ML estimates for materials that may not exist (not simulated directly)

Task: estimate the ML-r²SCAN+rVV10 result for Ba2SbH6C9N8 (space group Pm).
Answer: mean electron mass 5 electron masses

Q: What does ML-r²SCAN+rVV10 give for KBeBr2Cl (space group P21)?
A: The mean electron mass is 0.4 electron masses.

Q: What does ML-HSE06 with spin-orbit coupling where it matters, over all directions give for YVO4 (yttrium vanadium oxide) (space group I41/amd)?
A: The mean electron mass is 1.1 electron masses.

Task: estimate the ML-r²SCAN+U result for CrTi(BO3)2 (space group R-3).
Answer: mean electron mass 3 electron masses

Task: estimate the ML-DFT-r2SCAN result for BiNbMo4O16 (bismuth niobium molybdenum oxide) (space group Pma2).
Answer: mean electron mass 1.4 electron masses

Task: estimate the ML-DFT-r2SCAN result for Sr7Zr(BO3)6 (space group R-3).
Answer: mean electron mass 3 electron masses

Task: estimate the ML-DFT-r2SCAN result for K4Rh3InO8 (space group R-3m).
Answer: mean electron mass 1.1 electron masses

Task: estimate the ML-r²SCAN+U+rVV10 result for KBiCo2Cl8 (potassium bismuth cobalt chloride) (space group R-3).
Answer: mean electron mass 14 electron masses

Q: What does ML-DFT-r2SCAN give for Na3Ca2TaO6 (sodium calcium tantalum oxide) (space group Fddd)?
A: The mean electron mass is 1.2 electron masses.

Task: estimate the ML-r²SCAN+rVV10 result for Rb2Li2NpSe4 (rubidium lithium neptunium selenide) (space group C2/m).
Answer: mean electron mass 8 electron masses

Q: What does ML-r²SCAN+U give for NiMo2O7 (nickel molybdenum oxide) (space group C2)?
A: The mean electron mass is 4 electron masses.

Q: What does ML-DFT-r2SCAN give for Cs3KCd2Sn2 intermetallic (space group R-3m)?
A: The mean electron mass is 0.6 electron masses.